{"formula": "Sr₂Cu₂SeN", "sg": "P6̄m2, No. 187", "xc": "ML-DFT-r2SCAN", "elastic tensor component C13 [GPa]": 37}
{"formula": "Tl₂NpGeSe₄", "sg": "P2/m, No. 10", "xc": "ML-r²SCAN+rVV10", "elastic tensor component C13 [GPa]": 32}
{"formula": "Y2SnMoSi2C", "sg": "Cm", "xc": "ML-DFT-r2SCAN", "elastic tensor component C13 [GPa]": 61}
{"formula": "Y₂CrGa₃P₃", "sg": "P4/mmm, No. 123", "xc": "ML-DFT-r2SCAN", "elastic tensor component C13 [GPa]": 45}